1. CoSi contact to AlP(001): ML-DFT-r2SCAN interfacial energy 1.87 J/m2
2. a-P₀.₄₂Ge₀.₂₈Mg₀.₂₃Si₀.₀₇O₁.₉₈: ML-r²SCAN+rVV10 (remark: a learned potential made the glass) energy of formation from the elements -2.38 eV/atom
3. triclinic CaAg₂SnSeS₃ (space group P1, no. 1), La_Ca defect, growth conditions giving the lowest defect formation energy: ML-r²SCAN+rVV10 with HSE06 band edges (remark: further charges may be stable) E_form (EF at midgap) 0.79 eV
4. a-Ga₀.₇₄Sn₀.₂W₀.₀₃In₀.₀₃O₁.₆₄₅: ML-r²SCAN with HSE06's shift (remark: a learned potential made the glass; this method failed a lab check) estimated Tauc gap 3.15 eV
5. monoclinic Bi₂Cu₂O₅ (space group C2/m, no. 12), 300 K: ML-DFT-r2SCAN κ_lat without phonon-isotope scattering 3.5 W/mK
6. cubic Ra₂YInO₆ (space group Fm3̄m, no. 225): ML-DFT-r2SCAN E_form -2.58 eV/atom
7. TeI (space group P-3m1): ML-DFT-r2SCAN ε_inf 11.5
8. orthorhombic Lu₅Au₂Te₂ (space group Cmce, no. 64): ML-r²SCAN+rVV10 E_form -1.04 eV/atom